Rough figures, taken from calculations and perturbed at random

{"formula": "As1 Ga1", "case": "oxygen dopant on an arsenic site adjacent to a copper dopant on a gallium site", "xc": "approximate HSE06 hybrid DFT", "binding energy (positive if they attract) (Fermi level at mid-gap) [eV]": 1.48}
{"formula": "wurtzite AlN", "sg": "P63mc", "case": "Si on Al's site next to Si on Al's site", "xc": "approximate HSE06 hybrid DFT", "binding energy (positive if they attract) (Si_Al(+1) + Si_Al(+1) → Si_Al–Si_Al(+2)) [eV]": -0.77}
{"formula": "α-Al2O3", "sg": "R-3c", "case": "zinc dopant on an aluminum site adjacent to a nitrogen dopant on an oxygen site", "xc": "approximate HSE06 hybrid DFT", "remark": "the host may rearrange around N_O–Zn_Al(+3)", "binding energy (positive if they attract) (N_O(+3) + Zn_Al(0) → N_O–Zn_Al(+3)) [eV]": 2}
{"formula": "ZnO", "sg": "P63mc", "case": "Fe migration by the interstitial mechanism, wurtzite, charge +2, unpaired electrons: 4", "xc": "approximate r2SCAN meta-GGA", "migration barrier (within the (0 0 1) plane) [eV]": 0.25}
{"formula": "4H-SiC", "sg": "P63mc", "case": "gallium dopant on a silicon site adjacent to a boron dopant on a silicon site", "xc": "approximate HSE06 hybrid DFT", "binding energy (positive if they attract) (Fermi level at the valence band's top) [eV]": 0.29}
{"formula": "Ga1 N1", "case": "interstitial gallium adjacent to a boron dopant on a gallium site", "xc": "approximate HSE06 hybrid DFT", "transition level above valence band (+1/0) [eV]": 2.68}
{"formula": "monoclinic HfO2", "case": "yttrium dopant on a hafnium site adjacent to a tantalum dopant on a hafnium site", "xc": "approximate HSE06 hybrid DFT", "transition level above valence band (-1/-2) [eV]": 5.25}
{"formula": "bixbyite In2O3", "sg": "Ia-3", "case": "diffusion of interstitial hafnium, q = +4", "xc": "approximate r2SCAN meta-GGA", "remark": "In r2SCAN a form with the displaced host atom further from the guest, or the host further rearranged, lies up to 0.9 eV below the lowest compact form", "migration barrier (in all three dimensions) [eV]": 1.84}
{"formula": "monoclinic ZrO2", "sg": "P21/c", "case": "La on Zr's site next to interstitial H", "xc": "approximate HSE06 hybrid DFT", "binding energy (positive if they attract) (La_Zr(0) + H_i(+1) → La_Zr–H_i(+1)) [eV]": -0.08}
{"formula": "α-quartz SiO2", "case": "missing oxygen atom adjacent to a carbon dopant on an oxygen site", "xc": "approximate HSE06 hybrid DFT", "remark": "C_O–v_O(0) has rearranged away from the named sites", "binding energy (positive if they attract) (between neutral defects) [eV]": 0.9}
{"formula": "c-BAs", "case": "missing arsenic atom adjacent to a silicon dopant on an arsenic site", "xc": "approximate HSE06 hybrid DFT", "remark": "Si_As–v_As(0) can rearrange into a lower defect; v_As(0) can rearrange into a lower defect", "binding energy (positive if they attract) (Fermi level at mid-gap) [eV]": 0.44}
{"formula": "GeO2", "sg": "P42/mnm", "case": "Nb migration by the vacancy mechanism, rutile, on Ge's site, paired with a vacancy of Ge, charge -3", "xc": "approximate HSE06 hybrid DFT", "migration barrier (along [0 0 1]) [eV]": 4.05}
{"formula": "cubic diamond (C)", "case": "substitutional phosphorus impurity adjacent to a substitutional aluminum impurity", "xc": "approximate HSE06 hybrid DFT", "binding energy (positive if they attract) (Al_C(+1) + P_C(+1) → Al_C–P_C(+2)) [eV]": -0.9}
{"formula": "diamond cubic Si", "sg": "Fd-3m", "case": "interstitial H next to interstitial H", "xc": "approximate HSE06 hybrid DFT", "binding energy (positive if they attract) (between neutral defects) [eV]": 2.11}
{"formula": "In1 P1", "case": "silicon dopant on an indium site adjacent to a carbon dopant on a phosphorus site", "xc": "approximate HSE06 hybrid DFT", "binding energy (positive if they attract) (Fermi level at the conduction band's bottom) [eV]": 0.55}
{"formula": "beta-Si3N4", "sg": "P63/m", "case": "Hf on Si's site next to a vacancy of Si", "xc": "approximate HSE06 hybrid DFT", "remark": "Hf_Si–v_Si(0) can rearrange into a lower defect; the host may rearrange around Hf_Si–v_Si(0); Hf_Si–v_Si can rearrange into a lower defect; v_Si can rearrange into a lower defect", "binding energy (positive if they attract) (between neutral defects) [eV]": 1.84}
{"formula": "Hf1 O4 Zr1", "sg": "Pc", "case": "silicon dopant on a hafnium site adjacent to a gallium dopant on a hafnium site, an ordered alloy", "xc": "approximate HSE06 hybrid DFT", "binding energy (positive if they attract) (between neutral defects) [eV]": 1.03}
{"formula": "hexagonal BN", "case": "nitrogen-on-boron antisite adjacent to a beryllium dopant on a boron site", "xc": "approximate HSE06 hybrid DFT", "binding energy (positive if they attract) (Be_B(0) + N_B(+1) → Be_B–N_B(+1)) [eV]": 2.38}
{"formula": "β-Ga2O3", "case": "zinc dopant on a gallium site adjacent to a carbon dopant on an oxygen site", "xc": "approximate HSE06 hybrid DFT", "transition level above valence band (-1/-2) [eV]": 3.67}
{"formula": "Te1 Zn1", "case": "diffusion of interstitial tungsten, q = 0, unpaired electrons: 4", "xc": "approximate HSE06 hybrid DFT", "remark": "The search reached its limit of time before it had tried every likely hop, so a lower path is likelier than usual", "migration barrier (in all three dimensions) [eV]": 0.92}
{"formula": "rhombohedral perovskite LaAlO3", "case": "missing oxygen atom adjacent to a silicon dopant on an aluminum site", "xc": "approximate HSE06 hybrid DFT", "transition level below conduction band (+2/+1) [eV]": 2.06}
{"formula": "2H-MoS2", "sg": "P63/mmc", "case": "missing molybdenum atom adjacent to a fluorine dopant on a sulfur site", "xc": "approximate HSE06 hybrid DFT", "transition level above valence band (0/-1) [eV]": 0.21}
{"formula": "zircon-type ZrSiO4", "case": "phosphorus dopant on a silicon site adjacent to a nitrogen dopant on an oxygen site", "xc": "approximate HSE06 hybrid DFT", "binding energy (positive if they attract) (N_O(+1) + P_Si(+1) → N_O–P_Si(+2)) [eV]": 0.01}